Values estimated by a neural network for known or invented materials:

Au3Zn5 (Pbcn), (021) surface
functional: ML-r2SCAN meta-GGA
r2SCAN-calculated adsorption energy E_ads for OH: -0.5 eV

trigonal Ti3W8N16 (0001) (P-3m1)
functional: ML-r2SCAN meta-GGA
γ_surf: 0.6 J m⁻²

tetragonal ZnScNpO6 (I-4)
functional: ML-r2SCAN meta-GGA
estimated Eg: 1.1 eV

tetragonal Ba4PbSe5 (I4)
functional: ML-r2SCAN meta-GGA
ε∞ (r2SCAN): 5.7

hexagonal MnBi (10-12) (P63/mmc)
functional: ML-RPBE
RPBE-calculated adsorption energy E_ads for CO: -0.7 eV

AlSb(001) with a Hf2Si overlayer
functional: ML-r2SCAN meta-GGA
γ_int: 1.0 J m⁻²

Al0.75Ti0.2Si0.05O1.63 glass
functional: ML-r2SCAN meta-GGA
remark: a learned potential made the glass
static k value: 11

LiBSe2 (Pmc21), (010) surface
functional: ML-r²SCAN+rVV10
valence band maximum below the vacuum level: 5.2 eV

Ca3SiP4 (Pnma)
functional: ML-r2SCAN meta-GGA
enthalpy of formation: -1.0 eV per atom

P-3m1 La2O2Se(0001) on P42/mnm SnO2(100)
functional: ML-r²SCAN+rVV10 with HSE06 band edges
valence-band offset (La2O2Se minus SnO2): 2.5 eV

tetragonal Cu2BePbS4 (I-4), hydrogen in an interstitial position
functional: an ML model of the study of a defect (r²SCAN, against HSE06's band edges)
remark: further charges may be stable
formation energy of the defect with the Fermi level at mid-gap, under growth conditions that favour it: 1.3 eV

AlAs1−xPx (x = 0.6875)/InxGa1−xP (x = 0.0625) heterostructure, pseudomorphic on Hg0.1875Zn0.8125S(001)
functional: ML-HSE06 + SOC
remark: this method failed a lab check
valence-band offset (AlAs0.3125P0.6875 minus In0.0625Ga0.9375P): -0.4 eV

Fe(110)/N-terminated Ta2N(−12−11)
functional: ML-r²SCAN+rVV10
remark: this method failed a lab check
work of separation W_sep: 3.8 J m⁻²

RuAl(110) on Ta2O5(111) (B-type pentoxide structure)
functional: ML-r²SCAN+rVV10
remark: this method failed a lab check
work of separation W_sep: 1.3 J m⁻²

monoclinic NaLi5F6 (C2/m)
functional: ML-HSE06 hybrid DFT
estimated Eg: 10.3 eV

cubic InAl26P27 (F-43m)
functional: ML-r2SCAN meta-GGA
G: 51 GPa